# ML estimates for known or invented materials (not calculations)

[ML-r2SCAN+rVV10] C-terminated Ti3AlC(001) with a Sr(111) overlayer (remark: this method failed a lab check): work of separation W_sep = 1.6 J/m²
[ML-r2SCAN+rVV10 with HSE06 band edges] monoclinic ZrS3(001)/monoclinic ScAl3N4(010) [wurtzite (11-20)]: ΔEv (film relative to the substrate) = -0.6 eV